# Estimates from a network trained on simulations for real and hypothetical materials (not simulated directly)

With ML-DFT-r2SCAN, we obtain for Fe2Pt5 (C2/c) a plasma frequency along the direction where it is lowest of 3.5 eV.